crystal  space group  method  result
Ti3CuO  Cmcm  ML-r²SCAN  ħω_p 2.84 eV
Ba2Si2Pt3Rh  Pnma  ML-r²SCAN  ħω_p 2.81 eV
SrPd2Ag2Al  Cmmm  ML-r²SCAN  ħω_p 5.37 eV
Ni2Sn  P6_3/mmc  ML-r2SCAN, from the Fermi surface  directionally averaged Drude plasma energy 5.08 eV
Sr2Cu2GeSb4RuPt4  Cmcm  ML-r²SCAN  ħω_p 3.44 eV
PrTh3As4  Cmmm  ML-r2SCAN+rVV10  ħω_p 4.48 eV
FeRhPd2  Pmmn  ML-r²SCAN  ħω_p 4.69 eV
PaHfW  P3m1  ML-r²SCAN  ħω_p 4.69 eV
FeBi  P-1  ML-r2SCAN+rVV10  ħω_p 3.61 eV
Mg3Rh4Sn  R-3m  ML-r²SCAN  ħω_p 5.37 eV
Y5Fe2Ag  I4/mcm  ML-r²SCAN  ħω_p 1.81 eV
Ca3InSi6Sn  R3m  ML-r²SCAN  ħω_p 3.05 eV
K7Mg15In11Co  Fm-3m  ML-r²SCAN  ħω_p 2.29 eV
Mn3Co2Si4Sn6Bi5  Imma  ML-r2SCAN+rVV10  ħω_p 2.33 eV
Ca2ZnCo3As9Ir6Rh6  Pmm2  ML-r²SCAN  ħω_p 2.30 eV
Pd6AuAs  C2/m  ML-r²SCAN  ħω_p 4.05 eV
TiNb4Al  P4/mmm  ML-r²SCAN  ħω_p 4.45 eV
CuV3Ru3As4  R-3m  ML-r²SCAN  ħω_p 2.21 eV
Zn2PtWO8  Cmmm  ML-r2SCAN+U  ħω_p 0.94 eV
ZnAlO2  R-3m  ML-r²SCAN  ħω_p 5.08 eV
TiW3Si2  P1  ML-r²SCAN  ħω_p 1.96 eV
HfSc4VRh18  I4_1/amd  ML-r²SCAN  ħω_p 4.59 eV
La12NiPt8Rh3  Pmn2_1  ML-r²SCAN  ħω_p 2.78 eV
Ag4S2F  Cmcm  ML-r²SCAN  ħω_p 2.73 eV